Task: estimate the ML-r²SCAN result for orthorhombic Rb<sub>2</sub>Te (Pnma, #62).
Answer: ε<sub>∞</sub> (r2SCAN) 3.67